Estimated by a model fitted to DFT

ML-r2SCAN+rVV10 gives P6/mmm CoSn(10-10) on P63mc BeO(10-10) (remark: this method failed a lab check: work of separation) a work of separation of 1.06 J/m².
ML-r2SCAN+rVV10 gives TiN(100) [Fm3̄m] on ZnSe₂(110) [Pa3̄] (remark: this method failed a lab check: work of separation) a work of separation of 1 J/m².
ML-r2SCAN+rVV10 gives MgAg(110) [Pm3̄m] on Sr₄As₂O(001) [I4/mmm] (remark: this method failed a lab check: work of separation) a work of separation of 1.03 J/m².
ML-r2SCAN+rVV10 predicts that R-3m PdCoO2(01-12) on Imma BaAg2(011) has a work of separation of 1.61 J/m².